rhombohedral LiCa3SbO6 in R-3c, no. 167 by ML-r²SCAN (remark: without LO-TO splitting) => top optical phonon 709 cm-1
monoclinic TlGaBr4 in P2/c, no. 13 by ML-r2SCAN+rVV10 (remark: without LO-TO splitting) => top optical phonon 283 cm-1
orthorhombic LaU2 in Imma, no. 74 by ML-r²SCAN (remark: without LO-TO splitting) => top optical phonon 139 cm-1
orthorhombic SrCaMgSbP in Cmc21, no. 36 by ML-r2SCAN+rVV10 (remark: without LO-TO splitting) => top optical phonon 315 cm-1
tetragonal Na2LiUO4 in I4/mmm, no. 139 by ML-r²SCAN (remark: without LO-TO splitting) => top optical phonon 621 cm-1
monoclinic Ti2PoO6 in C2/c, no. 15 by ML-r2SCANh (remark: without LO-TO splitting) => top optical phonon 808 cm-1
CuAgSnHgSe4 in P-1 by ML-r²SCAN (remark: without LO-TO splitting) => top optical phonon 230 cm-1
tetragonal CsInTe2 in I4/mcm, no. 140 by ML-r²SCAN (remark: without LO-TO splitting) => top optical phonon 184 cm-1